Estimates, from a fitted model

# ML-estimated volume per atom [Å^3]; ML-estimated bulk modulus B [GPa]; ML-estimated thermal conductivity [W/(cm K)]; ML-estimated highest zone-centre phonon frequency [meV]
Rb9Zn6Si8O24F5 (Pmn21) 15.50 53 0.0143 129
TlH2O6S4I4N2 21.4 13 0.0100 274
CaCo4Hf4H2O12 10.82 170 0.0229 143
Ba4Sm4Co3PtO15 (P63mc) 14.52 130 0.0146 81.9
Au7In16Na6 23.0 54 0.287 22.7
YMgPd 21.6 72 0.148 29.6
LaSb2Pd 25.3 77 0.092 20.8
NaCrP2O7 11.69 69 0.0425 150
TmAgAs2 19.81 90 0.167 25.5
Au6H8N2O9F2 12.24 30 0.0094 316
Er5(GeP)2 22.8 80 0.0276 37.4
FeSO3F 12.77 51 0.0215 143
O1.95In0.05 14.64 8 0.0205 196
DyNbSb (P4/nmm) 23.3 90 0.103 26.6
EuNiSn 22.4 60 0.094 23.6
La3Ag0.82Ge0.75Sn0.25S7 23.2 62 0.0091 52.0
Gd3BTe3O3 21.6 54 0.0186 122
Rb2ZnCrF7 14.66 64 0.0156 66.8
Dy3ReO8 12.51 150 0.0209 102
Cu4H4GaI3O2 18.54 23 0.0141 245
Rb3Ta8Se6 23.1 50 0.071 29.7
Al5Ge 17.10 80 0.80 40.0
Ca2NiB10 9.81 160 0.262 139
Tb3AlCoSe7 23.1 60 0.0096 41.1